At the ML-DFT-r2SCAN level, tetragonal Cs<sub>6</sub>ScSi<sub>2</sub>GeF<sub>21</sub> (P4/mbm) shows a shear modulus of 11.2 GPa.
At the ML-DFT-PBEsol level, trigonal Li<sub>6</sub>LuAg<sub>7</sub>B<sub>20</sub>F<sub>4</sub> (P31m) shows a shear modulus of 65 GPa.
At the ML-r²SCAN+rVV10 level, trigonal TlLaSnBr<sub>6</sub> (P-31c) shows a shear modulus of 5.9 GPa.
At the ML-DFT-r2SCAN level, orthorhombic ZrMoWO<sub>8</sub> (Cmc2<sub>1</sub>) shows a shear modulus of 33.0 GPa.
At the ML-DFT-r2SCAN level, orthorhombic PbW<sub>2</sub>Re<sub>2</sub>O<sub>12</sub> (Fmmm) shows a shear modulus of 112 GPa.
At the ML-DFT-r2SCAN level, cubic LiGa (Pm-3m) shows a shear modulus of 29.5 GPa.
At the ML-r²SCAN+rVV10 level, hexagonal Sc<sub>5</sub>Tl<sub>4</sub> (P6<sub>3</sub>/mcm) shows a shear modulus of 39.2 GPa.
According to ML-r²SCAN+U, orthorhombic BiNiB<sub>3</sub>O<sub>7</sub> (Aem2) has a shear modulus of 110 GPa.
At the ML-DFT-r2SCAN level, orthorhombic TiTa<sub>6</sub>W<sub>5</sub> (Immm) shows a shear modulus of 76 GPa.
At the ML-DFT-r2SCAN level, monoclinic NaLiCoSe<sub>2</sub> (Pm) shows a shear modulus of 16.6 GPa.
At the ML-DFT-r2SCAN level, triclinic Sc<sub>8</sub>MnCo<sub>2</sub>B<sub>2</sub>Mo<sub>2</sub>Pd<sub>2</sub> (P1) shows a shear modulus of 47.6 GPa.
At the ML-r²SCAN+D4 level, hexagonal BeSc<sub>2</sub>CO<sub>2</sub> (P6<sub>3</sub>mc) shows a shear modulus of 117 GPa.